Estimates for ideal, clean interfaces

* cubic V$_3$Sn(100)/cubic In$_2$O$_3$(110) interface: ML-r²SCAN+rVV10 (remark: this method failed a lab check: work of separation) work of separation 3.29 J/m²
* cubic Ba$_3$SnO(110)/orthorhombic ScSi(010) interface: ML-r²SCAN+rVV10 work of separation 0.7 J/m²
* tetragonal Mn$_2$Au(110)/tetragonal CoSn$_2$(100) interface: ML-r²SCAN+rVV10 work of separation 1.72 J/m²
* cubic La(100)/cubic LaRu$_2$(100) interface: ML-r²SCAN+rVV10 work of separation 2.99 J/m²
* hexagonal AlN(0001)A/orthorhombic GdAlO$_3$(001) interface: ML-r²SCAN+rVV10 work of separation 2.86 J/m²
* rhombohedral CaPdF$_6$(10$\bar{1}$1)/tetragonal RbAlF$_4$(001) interface: ML-r²SCAN+rVV10 work of separation 0.36 J/m²
* cubic LaPb$_3$(100)/rhombohedral KLaTe$_2$(10$\bar{1}$4) interface: ML-r²SCAN+rVV10 (remark: this method failed a lab check: work of separation) work of separation 0.97 J/m²
* cubic LaPt$_2$(111)/orthorhombic BaBr$_2$(001) interface: ML-r²SCAN+rVV10 (remark: this method failed a lab check: work of separation) work of separation 0.81 J/m²
* rhombohedral MoS$_2$(0001)/orthorhombic PdF$_4$(100) interface: ML-r²SCAN+rVV10 work of separation 0.63 J/m²
* trigonal BaSb$_2$O$_6$(11$\bar{2}$0)/orthorhombic Mg$_2$PN$_3$(100) interface: ML-r²SCAN+rVV10 work of separation 1.44 J/m²
* I4/mcm Hf2Ge(112) on C2/c ZnSiO3(100): ML-r²SCAN+rVV10 (remark: this method failed a lab check: work of separation) work of separation 2.79 J/m²
* Ta(110) on B-terminated rhenium diboride-structured ReB$_2$(0001): ML-r²SCAN+rVV10 (remark: this method has passed no lab check, and failed one on pairs that react) work of separation 5.33 J/m²
* cubic ZrIr$_3$(111)/cubic Mo$_3$Ge(110) interface: ML-r²SCAN+rVV10 work of separation 4.71 J/m²
* trigonal Sc$_2$C(0001)/TiSi$_2$(111) (Fddd) interface: ML-r²SCAN+rVV10 work of separation 2.91 J/m²
* P4/mmm MnIr(112) on C2/m CuAl(001): ML-r²SCAN+rVV10 work of separation 3.72 J/m²
* TaN(10$\bar{1}$0) (P$\bar{6}$m2)/cubic BaMoO$_3$(100) interface: ML-r²SCAN+rVV10 work of separation 2.25 J/m²